These calculated values have been blurred a little, so none is exact

| Formula | Space group | System | Theory | Result |
|---|---|---|---|---|
| α-quartz GeO2 | P3121 | Al on Ge's site next to Si on Ge's site | approximate HSE | pairing energy (neutral pair from neutral constituents, energy cost of separating the pair) 0.13 eV |
| diamond-cubic Ge | - | complex formed by C on a lattice site and S on a lattice site (C_Ge–S_Ge) | approximate HSE | pairing energy (EF at midgap, energy cost of separating the pair) 0.63 eV |
| m-ZrO₂ | - | complex formed by a La-for-Zr substitution and a Nb-for-Zr substitution (La_Zr–Nb_Zr) | approximate HSE | (0/1+) level relative to the valence band maximum 1.29 eV |
| Si₂N₂O | Cmc2₁ | complex formed by a F-for-O substitution and an O antisite on the N site (F_O–O_N) | approximate HSE | pairing energy ((F_O-O_N)× from F_O′ + O_N•, energy cost of separating the pair) 2.03 eV |
| wurtzite AlN | P63mc | Ti on Al's site next to interstitial H | approximate HSE | pairing energy ((Ti_Al-Hᵢ)′ from Ti_Al× + Hᵢ′, energy cost of separating the pair) 0.34 eV |
| zinc blende ZnTe | - | migration of the Ag interstitial, charge state +1 | approximate r²SCAN | three-dimensional migration energy 0.38 eV |
| low quartz (SiO₂) | - | complex formed by an As-for-Si substitution and a Ga-for-Si substitution (As_Si–Ga_Si) | approximate HSE | (0/1+) level relative to the valence band maximum 0.26 eV |
| monoclinic HfO₂ | P2₁/c | In-for-Hf substitution (In_Hf) | approximate HSE | (1−/0) level relative to the valence band maximum 0.2 eV |